Approximate values from a learned model for real and hypothetical materials (not simulated directly).

Within ML-r²SCAN+rVV10, cubic ordered Ba2.5Sr1.5LaBi15 in F-43m is found to have a formation energy of -0.58 eV/atom.
Within ML-DFT (r2SCAN), Ca2Ir2SrGa3 in Cm is found to have a formation energy of -0.62 eV/atom.